Learned estimates of DFT results for materials that may not exist.

ZrW₁₇Se₃₆ (P-6m2); ML-r2SCAN meta-GGA; hydrostatic bulk modulus 37 GPa
ScFe₃Si₈ (Cm); ML-r2SCAN meta-GGA; rms Fermi velocity 2.4 ×10⁵ m/s
MgCd₂PI₃ (Pm); ML-r2SCAN+rVV10 shifted to the HSE06 gap; refractive index at 589 nm (along c) 2.4
Ca₅C₂Se (Cm); ML-r2SCAN meta-GGA; elastic constant (C12) 17 GPa
Zr₁₂Au₆Al (Im-3); ML-r2SCAN meta-GGA; reflectance (633 nm) 58 %
Ga3AlN4 (Pm), Si on N's site, in the growth that favours it most; ML-r2SCAN with HSE06 band edges (remark: further charges may be stable); formation energy with Fermi level at valence band top (charge +2) 4.0 eV
Zr₆NaTe (Pm-3); ML-r2SCAN meta-GGA; mean sound speed 2.7 km/s
Mg₂AgAl (Pmmm); ML-r2SCAN meta-GGA; elastic constant (C33) 91 GPa